formula  functional  remark  ΔE$_{form}$ [eV atom⁻¹]
a-GaGeSbSe (atomic ratio Ga:Ge:Sb:Se = 7:15:7:71)  ML-r2SCAN+D3  a learned potential made the glass  -0.20
amorphous Si48Th47Ti5 oxynitride with 25% N  ML-r2SCAN meta-GGA  a learned potential made the glass  -2.63
a-Sr–Si–O–N (27.2 at.% Sr, 18.1 at.% Si, 37.2 at.% O and 17.5 at.% N)  ML-r2SCAN meta-GGA  a learned potential made the glass  -2.46
amorphous Ge21Si12Se59Te8  ML-r2SCAN+D3  a learned potential made the glass  -0.23